* CoCu (space group P4/mmm): ML-DFT (r2SCAN) unscreened plasma energy of the conduction electrons 7.0 eV
* melt-quenched amorphous Zr₀.₆₁Al₀.₃Y₀.₀₉O₁.₁₄N₀.₄₄₃: ML-r2SCAN with HSE06's shift (remark: a learned potential made the glass; this method failed a lab check) n (λ = 633 nm) 2.25
* Zr₂Co₂Ge₂C (space group I4/mmm): ML-DFT (r2SCAN) Debye sound velocity vD 3.9 km/s
* VMnSi₄ (space group P3m1): ML-DFT (r2SCAN) modulus of the electron spin polarization P(EF) 22 %